Machine-learning estimates for materials that may not exist (not calculations):

Compound, Symmetry, Method, "Lowest energy among non-FM spin configurations, referenced to FM [meV per magnetic atom]"
tetragonal Cr5SiTe4, #87, ML-DFT (r2SCAN), -1